Rough figures, taken from calculations and perturbed at random

Calculations on Si_Zr–Vac_Zr in monoclinic zirconia with approximate HSE06 (remark: Si_Zr–v_Zr(-4) may not be converged; some electrons of Si_Zr(-2) may be the host's own; v_Zr can rearrange into a lower defect) yield a complex binding energy for n-type limit, E_F = E_c (> 0 is attractive) of 0.83 eV.
Calculations on Ge on Ga's site next to Sc on Ga's site in wurtzite GaN (space group P63mc) with approximate HSE06 yield a complex binding energy for neutral pair from neutral constituents (> 0 is attractive) of -0.04 eV.
Calculations on B_Si–Ge_Si in 4H-silicon carbide with approximate HSE06 yield a complex binding energy for (B_Si-Ge_Si)[-] formed from B_Si[-] + Ge_Si[0] (> 0 is attractive) of 0.08 eV.
With approximate HSE06, we obtain for N_O–Zr_Ga in beta-gallium oxide (remark: N_O–Zr_Ga(+5) may not be converged; the host may rearrange around N_O–Zr_Ga(+5)) a complex binding energy for (N_O-Zr_Ga)[5+] formed from N_O[4+] + Zr_Ga[+] (> 0 is attractive) of -2.13 eV.
Calculations on In_Hf–In_Hf in monoclinic hafnium oxide (space group P2_1/c, monoclinic) with approximate HSE06 yield a complex binding energy for neutral pair from neutral constituents (> 0 is attractive) of 1.31 eV.